Estimates for ideal, clean interfaces

With ML-estimated r2SCAN+rVV10, we obtain for LaCuO₃(011̄2) with a Zr₃Ge(100) overlayer a work of separation (WoS) of 7.55 J m⁻².